Crystal, Space group, Method, Result
Cs4Rb2As6Pd3, Pmn21, ML-r²SCAN, high-frequency dielectric constant ε_∞ 6.82
AgScAs₂O₇, C2, ML-r²SCAN, high-frequency dielectric constant ε_∞ 3.61
Al₃As₃N₈, P4₃32, ML-r²SCAN, electronic part of the relative permittivity at the r²SCAN level 5.81
LiGaRuPdO₆, Cm, ML-r²SCAN, electronic part of the relative permittivity at the r²SCAN level 8.6
Sr2CuWO6, I4/m, ML-HSE, high-frequency dielectric constant ε_∞ 4.34
CoScO₃, R3c, ML-r²SCAN, electronic part of the relative permittivity at the r²SCAN level 7.21
AgZnCo₂F₈, Cmmm, ML-HSE, high-frequency dielectric constant ε_∞ 3.20
Ga2S3, R-3m, ML-r²SCAN, electronic part of the relative permittivity at the r²SCAN level 8.5
Cd₂SnGeSb₄, I4̄, ML-r²SCAN, electronic part of the relative permittivity at the r²SCAN level 18.2
rubidium hafnium chloride (Rb₂HfCl₆), P3̄m1, ML-HSE, high-frequency dielectric constant ε_∞ 2.85
RaMoO₃, P1̄, ML-r2SCAN+U and HSE06, high-frequency dielectric constant ε_∞ 6.36
BeSiS3, C222, ML-HSE, high-frequency dielectric constant ε_∞ 5.07
Sr₂CuO₂Cl, P2₁, ML-r²SCAN, electronic part of the relative permittivity at the r²SCAN level 3.41
Na₆CoF₈, Fm3̄m, ML-r2SCAN and HSE06, high-frequency dielectric constant ε_∞ 1.87
AgGaGeO₄, I4̄, ML-r2SCAN and HSE06, high-frequency dielectric constant ε_∞ 3.07
Ce₂NiSnO₆, Pnma, ML-r2SCAN+U and HSE06, high-frequency dielectric constant ε_∞ 4.66
NaV₂O₅, P1̄, ML-r²SCAN, electronic part of the relative permittivity at the r²SCAN level 4.98
BaHf₅Al₂Ge₂O₁₈, P2₁, ML-r²SCAN, electronic part of the relative permittivity at the r²SCAN level 3.84
CsRbPdF₄, Pmmm, ML-HSE, high-frequency dielectric constant ε_∞ 2.26
Ho2W3O12, C2/c, ML-HSE, high-frequency dielectric constant ε_∞ 3.72
NaBaTiNbO6, R3m, ML-r²SCAN, electronic part of the relative permittivity at the r²SCAN level 5.25
Zn₄Be₃Ge₃O₁₂S, P31m, ML-PBE0, high-frequency dielectric constant ε_∞ 3.19
NaLuAs₂S₆, P4̄, ML-r²SCAN, electronic part of the relative permittivity at the r²SCAN level 5.48
Sr5Sc6O14, P21/c, ML-r²SCAN, high-frequency dielectric constant ε_∞ 4.01
Cu₂ZnSnSe₂S₂, Fmm2, ML-HSE, high-frequency dielectric constant ε_∞ 8.3
CaZrTa₂O₈, C2/c, ML-r²SCAN, high-frequency dielectric constant ε_∞ 4.31
ThZn₂TiN₄, P3₁21, ML-r²SCAN, electronic part of the relative permittivity at the r²SCAN level 7.59
In₂HgS₄, C2/m, ML-r²SCAN, electronic part of the relative permittivity at the r²SCAN level 7.19
Tl₂Pb₃I₈, C2/m, ML-r²SCAN, electronic part of the relative permittivity at the r²SCAN level 5.19
ScAl₂BO₆, Pnma, ML-r2SCAN and r2SCAN+rVV10, high-frequency dielectric constant ε_∞ 3.51
Rb₃ReO₅, P1̄, ML-r²SCAN, high-frequency dielectric constant ε_∞ 2.73
ZnGeSiO₅, Pnma, ML-HSE, high-frequency dielectric constant ε_∞ 2.93